{"formula": "Fe₂BaSe₄", "sg": "P1̄", "xc": "ML-r2SCAN and r2SCAN+rVV10", "electronic permittivity": 8.4}
{"formula": "Ga₄GeSe₇", "sg": "Pc", "xc": "ML-hybrid DFT (HSE06)", "electronic permittivity": 6.56}